{"compound": "Mg12Cd4P4I5Cl15", "space_group": "P21", "method": "ML-r2SCAN+rVV10 shifted to the HSE06 gap", "absorption threshold for vertical transitions at α = 10 μm⁻¹ [eV]": 4.38}
{"compound": "Cs10Ag5H30Pd2Rh3", "space_group": "P-3m1", "method": "ML-r2SCAN", "cohesive energy [eV atom⁻¹]": 2.54}